Estimates, from a fitted model

# ML-estimated band gap [eV]; ML-estimated Debye temperature θ_D [K]
AgSb₁.₉₂Rh₀.₀₈F₁₂ = 2.62 195
CeCs₃Sb₂ = 1.24 107
Ba₂LaNb₂O₁₀Y = 3.94 395
ZnGa₂TeSe₃ = 2.24 246
Mg2O7SSe (P21) = 6.23 478
Bi₁.₁₆Fe₀.₈₄Te₂S = 0.13 158
Ti₃InCl₁₀ = 1.97 195
RbTlVTe₃ = 0.46 116
HgBrO = 2.39 129
SnSiS₃ = 2.56 225
KCsNi₂S₃O₁₂ = 4.20 378
Mg₀.₉Cd₀.₁Se = 3.74 315
Cd₀.₂In₂.₄Ag₀.₃K₀.₁Te₄ = 0.77 154
GdCoO₃ = 1.27 463
Zn₁.₈Cd₁.₂P₂ (No. 137) = 1.03 275
La₃CuAlTe₇ = 1.19 196
Sb₂Se₂.₁Te₀.₉ = 0.42 184
YBiSe₃Te = 0.63 176
CsZrF₅ = 8.59 211
Tb3W(FO2)3 (P63/m) = 3.81 381
BaCoSeI = 1.20 169
Rb₃Zr₂Cu₃S₇ = 1.71 258
Ge₂MoO₆ = 1.56 578
Ba₂CaTi₃O₉ = 3.42 464
Bi₈Te₇O₅ = 0.29 161
Tb₃Mg₀.₅SiS₆.₉₈Se₀.₀₂ (No. 173) = 2.67 309
Na₃Al₃Bi₂O₉ = 3.51 360
KSiB₃O₇ = 7.41 604
As₀.₀₆Bi₀.₉₄F₃ (No. 225) = 4.24 249
Ag₂SnTe₄Tl₂ = 0.64 125
NiI3 = 0.94 133
Gd₂Pb₂Se₅ = 0.92 192